Ca₃Nb deposited on a-HfSiO₄ | ML-r2SCAN (remark: a learned potential made the glass) | unrelaxed work of separation 2.80 J/m²
C₃Mo deposited on a-HfO₂ | ML-r2SCAN (remark: a learned potential made the glass) | unrelaxed work of separation 1.63 J/m²
largely disordered Ti3Tl on amorphous Al2O3 | ML-r2SCAN (remark: a learned potential made the glass) | unrelaxed work of separation 2.90 J/m²
YMg deposited on a-HfO₂ | ML-r2SCAN (remark: a learned potential made the glass) | unrelaxed work of separation 3.07 J/m²
crystalline TiCrN₂ deposited on a-Al₂O₃ | ML-r2SCAN (remark: a learned potential made the glass) | unrelaxed work of separation 1.30 J/m²
MoHf deposited on a-Al₂O₃ | ML-r2SCAN (remark: a learned potential made the glass) | unrelaxed work of separation 3.37 J/m²
Cr₃W deposited on a-Al₂O₃ | ML-r2SCAN (remark: a learned potential made the glass) | unrelaxed work of separation 2.58 J/m²
Sb₃Au deposited on a-HfO₂ | ML-r2SCAN (remark: a learned potential made the glass) | unrelaxed work of separation 0.37 J/m²